Properties predicted by machine learning (not first-principles results):

ML-r²SCAN shifted to the HSE06 gap+SOC predicts that monoclinic MgGe2Br6 in C2/m has an α_direct at λ = 589 nm of 0.0 per μm.

ML-r²SCAN+rVV10 and r²SCAN predicts that monoclinic ZnInScTe4 in Pm has a m*_pol (electron) of 0.43 m_0.